# A fitted model's guesses (not calculations)

Al$_{22.2}$Si$_{10.4}$Hf$_{4.4}$O$_{63}$ glass / ML-r²SCAN+rVV10 (remark: a learned potential made the glass) / density: 3.8 g/cc
cubic Ga$_{7}$AlSb$_{8}$ (space group F-43m) / ML-r²SCAN+rVV10 / m$_{h}$*: 0.30 mₑ
K4Rb2Ti2O7 (space group P21/c), (101) surface / ML-r2SCAN / IP: 3.7 eV
orthorhombic La$_{5}$Ge$_{4}$ (space group Pnma), (001) surface plane / ML-r2SCAN / surface energy σ: 0.9 J m⁻²
tetragonal Sr$_{2}$MnGe$_{2}$O$_{7}$ (space group P-42$_{1}$m), (101) surface plane / ML-r2SCAN / IP: 4.0 eV
tetragonal CdGeAs$_{2}$(100) grown on cubic BaSnO$_{3}$(110), lattice match 2 / ML-r²SCAN+rVV10 with HSE06 band edges / VBO (CdGeAs$_{2}$ relative to BaSnO$_{3}$): 2.8 eV
amorphous Si49Se38Hf13 / ML-r²SCAN with HSE06's shift (remark: a learned potential made the glass; this method failed a lab check) / estimated E$_{Tauc}$: 1.7 eV
trigonal BaMg$_{2}$Bi$_{2}$(0001) on monoclinic CuAl(11-2) / ML-r²SCAN+rVV10 (remark: this method failed a lab check) / ideal work of separation: 1.5 J m⁻²
Mg4NbZnAgSn (space group P4/mmm) / ML-r2SCAN / estimated band gap: 0.0 eV
tetragonal RaIn$_{2}$Po$_{4}$ (space group I422), (332) surface plane / ML-r²SCAN+rVV10 / surface energy σ: 0.4 J m⁻²
rhombohedral HgCd$_{4}$Se$_{5}$ (space group R3m), (11-20) surface plane / ML-r²SCAN+rVV10 / IP: 5.9 eV
Hf3ZnN (space group Cmcm) / ML-r2SCAN / formation energy per atom: -1.0 eV atom⁻¹